triclinic Ba2Cd2B6O13 (space group P-1, #2) / ML-r²SCAN / estimated band gap: 4.1 eV
orthorhombic FrMgAlF6 (space group Imma, #74) / ML-r²SCAN / estimated band gap: 7.6 eV
rhombohedral Li2NiMn3O8 (space group R-3m, #166) / ML-r²SCAN+U / estimated band gap: 1.7 eV
In4Sb2S9 (space group P21/m) / ML-r²SCAN / estimated band gap: 1.8 eV
WNi9Sn2 (space group P4/mmm) / ML-optB86b-vdW / estimated band gap: 0.0 eV
triclinic Y2ZnCrO6 (space group P-1, #2) / ML-r²SCAN+U / estimated band gap: 0.8 eV
rhombohedral Ti9Pd3C2N (space group R3, #146) / ML-r²SCAN / estimated band gap: 0.0 eV
monoclinic Rb2UMoO7 (space group P2_1/c, #14) / ML-r²SCAN+rVV10 / estimated band gap: 2.5 eV